Learned estimates of DFT results for possibly hypothetical materials (not simulated directly)

Crystal & Space group & Functional & Remark & Result \\
\hline
Ti with As in solid solution (750 K) & - & ML-r2SCAN & - & free energy of solute segregation to grain boundaries -0.46 eV \\
amorphous ZrO$_2$/crystalline NbZr interface, interfacial oxygen 2 nm⁻² & - & ML-r2SCAN & a learned potential made the glass & unrelaxed interfacial separation energy per unit area 3.82 J/m² \\
amorphous Al59Lu31Mg10 oxide & - & ML-r2SCAN with HSE06's shift & a learned potential made the glass; this method failed a lab check & predicted Tauc optical gap 5.44 eV \\
intermetallic Ta$_2$Tc(110) surface & I4/mmm & ML-r2SCAN & - & specific surface energy 3.05 J/m² \\
KSrAs & Pnma & ML-r2SCAN+rVV10 & - & hole mass 2.83 m₀ \\
1T-TaSe$_2$ contact to single-layer MoTe$_2$ & - & ML-r2SCAN+rVV10 with HSE06 band edges & this method failed a lab check & n-type barrier height 1.08 eV \\
bilayer GeAs2Te4 & - & ML-r2SCAN+rVV10 & this method failed a lab check & W$_{sep}$ 0.344 J/m² \\
Zn3Te2S & Cc & ML-r2SCAN & - & formation energy from the elements -0.67 eV/atom \\
lutetium zirconium oxide Lu$_2$Zr$_2$O$_7$ & C2/m & ML-r2SCAN & - & high-frequency dielectric constant ε$_∞$ (r2SCAN) 3.55 \\
LaRhPN & P4/nmm & ML-PBEsol & - & resistivity ρ at 300 K 34.8 μΩ·cm \\
scandium germanide Sc$_5$Ge$_6$ & Cmmm & ML-r2SCAN & - & K$_0$ 92 GPa \\
C20H17GeN & P-1 & ML-HSE06 & - & predicted VBM–CBM gap 3.67 eV \\